ML-HSE06 predicts that interstitial O in MgCaO2 (P3m1) (remark: further charges may be stable) has a (+/0) donor level above the valence band of 0.57 eV.

ML-r²SCAN with HSE06 band edges gives fluorine incorporated on the sulfur sublattice in orthorhombic B4 Ca1 S7 (Pmn2_1) (remark: further charges may be stable) a (+/0) donor level above the valence band of 2.81 eV.

ML-DD-RSH-CAM gives Si on Ga's site in GaP (F-43m) (remark: further charges may be stable) a (+/0) donor level above the valence band of 2.31 eV.

ML-HSE06 predicts that the oxygen self-interstitial in trigonal B2 Bi1 Cl1 O4 (P3_2) (remark: further charges may be stable) has a (+/0) donor level above the valence band of 1.13 eV.

ML-r²SCAN with HSE06 band edges predicts that indium incorporated on the tin sublattice in tetragonal Ba4 O10 Sn3 (I4/mmm) (remark: further charges may be stable) has a (+/0) donor level above the valence band of 0.54 eV.

ML-r²SCAN+rVV10 with HSE06 band edges gives Mg on Cu's site in Cu2CdGeTeSe3 (Cm) (remark: further charges may be stable) a (+/0) donor level above the valence band of 0.76 eV.

ML-HSE06 gives F on O's site in MgSeO4 (Cmcm) (remark: further charges may be stable) a (+/0) donor level above the valence band of 2.48 eV.

ML-r²SCAN with HSE06 band edges gives scandium incorporated on the beryllium sublattice in tetragonal Be1 O6 V2 (I4_1/acd) (remark: further charges may be stable) a (+/0) donor level above the valence band of 3.08 eV.

ML-HSE06 predicts that fluorine incorporated on the oxygen sublattice in rhombohedral Ca1 O6 Te1 Zn2 (R3) (remark: further charges may be stable) has a (+/0) donor level above the valence band of 3.55 eV.

ML-r²SCAN+rVV10 with HSE06 band edges predicts that manganese incorporated on the germanium sublattice in orthorhombic Ge1 Hg2 O4 (Fddd) (remark: further charges may be stable) has a (+/0) donor level above the valence band of 1.28 eV.

ML-r²SCAN with HSE06 band edges gives magnesium incorporated on the barium sublattice in triclinic Ba1 F6 Te1 (P-1) (remark: further charges may be stable) a (+/0) donor level above the valence band of 1.22 eV.

ML-HSE06 predicts that chlorine incorporated on the sulfur sublattice in hexagonal Ga1 S1 (P-6m2) (remark: further charges may be stable) has a (+/0) donor level above the valence band of 1.68 eV.

ML-HSE06 gives a sulfur vacancy in monoclinic Er1 Rb1 S2 (Cm) (remark: further charges may be stable; 4f levels left out) a (+/0) donor level above the valence band of 2.92 eV.

ML-r²SCAN with HSE06 band edges predicts that fluorine incorporated on the oxygen sublattice in orthorhombic ordered Sr0.5Ca0.5CO3 (Pmc2_1) (remark: further charges may be stable) has a (+/0) donor level above the valence band of 3.67 eV.

ML-HSE06 predicts that interstitial Li in HfO2 (P21/c) (remark: further charges may be stable) has a (+/0) donor level above the valence band of 5.37 eV.

ML-HSE06 predicts that Cl on O's site in K6Si2O7 (P21/c) (remark: further charges may be stable) has a (+/0) donor level above the valence band of 4.21 eV.

ML-HSE06 gives tungsten incorporated on the tantalum sublattice in M-TbTaO4 (remark: further charges may be stable; 4f levels left out) a (+/0) donor level above the valence band of 3.80 eV.

ML-HSE06 gives bromine incorporated on the selenium sublattice in trigonal Ag1 P2 Sc1 Se6 (P-31c) (remark: further charges may be stable) a (+/0) donor level above the valence band of 1.03 eV.

ML-HSE06 gives holmium incorporated on the mercury sublattice in orthorhombic Hg2 O4 Pd1 (Pbam) (remark: further charges may be stable; 4f levels left out) a (+/0) donor level above the valence band of 1.39 eV.

ML-r²SCAN with HSE06 band edges gives a hydrogen interstitial in monoclinic Hg4 K9 S4 Se2 Tl3 (P2_1) (remark: further charges may be stable) a (+/0) donor level above the valence band of 0.99 eV.

ML-r2SCAN predicts that indium incorporated on the tin sublattice in tetragonal O2 Sn1 (P4_2/mnm) (remark: further charges may be stable) has a (+/0) donor level above the valence band of 0.17 eV.

ML-HSE06 gives phosphorus incorporated on the silicon sublattice in cubic Fe1 Ru1 Si1 Ti1 (F-43m) (remark: further charges may be stable) a (+/0) donor level above the valence band of 1.28 eV.

ML-r²SCAN with HSE06 band edges gives aluminum incorporated on the beryllium sublattice in orthorhombic Be1 Hg1 S2 (Pna2_1) (remark: further charges may be stable) a (+/0) donor level above the valence band of 2.56 eV.

ML-HSE06 gives In on Sr's site in SrIn2S4 (Cccm) (remark: further charges may be stable) a (+/0) donor level above the valence band of 1.53 eV.

ML-HSE06 gives carbon incorporated on the oxygen sublattice in rhombohedral Al1 Bi1 O3 (R3c) (remark: further charges may be stable) a (+/0) donor level above the valence band of 2.30 eV.

ML-HSE06 gives molybdenum incorporated on the fluorine sublattice in orthorhombic CH10AlFN2O6P2 (Cmcm) (remark: further charges may be stable) a (+/0) donor level above the valence band of 2.93 eV.

ML-HSE06 predicts that N on O's site in La2Mo3O12 (Pbcn) (remark: further charges may be stable) has a (+/0) donor level above the valence band of 1.62 eV.

ML-r²SCAN with HSE06 band edges predicts that indium incorporated on the copper sublattice in cuprite (Cu2O) (remark: further charges may be stable) has a (+/0) donor level above the valence band of 0.98 eV.

ML-r²SCAN with HSE06 band edges predicts that bromine incorporated on the selenium sublattice in tetragonal Fe1 Se1 (P4_2/mbc) (remark: further charges may be stable) has a (+/0) donor level above the valence band of 1.14 eV.

ML-HSE06 gives a hydrogen interstitial in rhombohedral F6 Li1 Nb1 (R-3) (remark: further charges may be stable) a (+/0) donor level above the valence band of 5.79 eV.

ML-r²SCAN with HSE06 band edges gives zirconium incorporated on the yttrium sublattice in hexagonal N3 Y1 Zn3 (P6_3/mmc) (remark: further charges may be stable) a (+/0) donor level above the valence band of 1.83 eV.

ML-r²SCAN+rVV10 with HSE06 band edges predicts that W on Nb's site in La7CrNb24O72 (P1) (remark: further charges may be stable) has a (+/0) donor level above the valence band of 3.08 eV.